A fitted model's guesses (not first-principles results).

Crystal & Symmetry & Case & Functional & Remark & Result \\
\hline
platinum containing dissolved titanium at 650 kelvin & - & - & ML-DFT (r2SCAN) & - & free energy of segregation to grain boundaries 0.02 eV \\
FeGeO3(OH) & Cc & - & ML-hybrid DFT (HSE06) & - & predicted band gap 3.62 eV \\
CdIn4As4S & R3m & P on As's site, in the growth that favours it most & ML-r²SCAN+rVV10 with HSE06 band edges & further charges may be stable & formation energy with Fermi level in mid gap 0.00 eV \\
Cu3Au(111) on TiO2(001) (brookite structure) & - & - & ML-r²SCAN+rVV10 with HSE06 band edges & - & electron barrier 0.59 eV \\
Pd10ZnTiLa6O3 & P1 & - & ML-r²SCANh & - & predicted band gap 0.00 eV \\
monolayer arsenene on Ru(10-11) & - & - & ML-r²SCAN+rVV10 with HSE06 band edges & this method failed a lab check & electron barrier 0.92 eV \\
ScMnBi2O6 & P21/c & - & ML-TASK & - & predicted band gap 1.46 eV \\
GaN/a-Ge0.8Ba0.2O1.1N0.47 interface & - & - & ML-r²SCAN with hybrid band edges & a learned potential made the glass; this method failed a lab check & electron barrier 0.85 eV \\
InxAl1−xAs (x = 0.1875)/AlSb on a (001) InP substrate & - & - & ML-HSE06+SOC & this method failed a lab check & hole barrier from the first layer into the second -0.81 eV \\
CdTl2GeTe4 & I-42m & - & ML-HSEsol & - & predicted band gap 0.66 eV \\
Na2Mn3Cl8 & R-3m & at 300 K & ML-r²SCAN+U & - & isotopically pure lattice thermal conductivity 1.54 W/(m K) \\
CaHfO3/KxAg1−xTaO3 (x = 0.5) on a (001) SrTiO3 substrate & - & - & an ML model of a dielectric-dependent hybrid+SOC & this method failed a lab check & hole barrier from the first layer into the second -0.57 eV \\
CuRhNiTi & Pmmm & - & ML-DFT (r2SCAN) & - & plasma frequency 2.78 eV \\
β-AlInxGa1−xO3 (x = 0.25)/β-Al0.25In0.25Ga1.5O3 on a (010) β-Al0.5Ga1.5O3 substrate & - & - & an ML model of a dielectric-dependent hybrid+SOC & this method failed a lab check & hole barrier from the first layer into the second -0.10 eV \\
CdMgSi2P4 & I-4 & Ge-on-Si substitution & ML-hybrid DFT (HSE06) & further charges may be stable & transition level above valence band (+1/0) 0.01 eV \\
GaAs0.5625P0.4375/GaAs0.75P0.25 on GaAs(001) & - & - & ML-HSE06+SOC & this method failed a lab check & hole barrier from the first layer into the second -0.05 eV \\
Zn3H4O & R-3m & temperature: 300 & ML-r²SCAN+rVV10 & - & mean lattice thermal conductivity with one isotope of each element at 300 K by the Boltzmann equation in r2SCAN 6.2 W/(m K) \\
TaMg2La2 & C2/m & - & ML-DFT (r2SCAN) & - & energy of formation 0.08 eV per atom \\
amorphous Zn–W–O (19.9 at.% Zn, 15 at.% W and 65 at.% O) & - & - & ML-r²SCAN+rVV10 & a learned potential made the glass & Young's modulus 52.7 GPa \\
BeAlAsSe & R3m & (11-20) surface & ML-r²SCAN+rVV10 & - & ionization potential 5.74 eV \\
amorphous Ti76Ba24 oxide & - & - & ML-r²SCAN with HSE06's shift & a learned potential made the glass; this method failed a lab check & predicted Tauc gap 4.27 eV \\
Fm-3m Rh(110) on P4mm BaTiO3(110) & - & - & ML-r²SCAN+rVV10 & this method failed a lab check & work of separation 1.73 J/m² \\
Al2Te5 & C2/m & N on Te's site & ML-r²SCAN+rVV10 with HSE06 band edges & further charges may be stable & transition level above valence band (0/-1) 0.05 eV \\
SrO (100) (Fm-3m) with a K (100) (Im-3m) overlayer & - & - & ML-r²SCAN+rVV10 with HSE06 band edges & this method failed a lab check & electron barrier 1.21 eV \\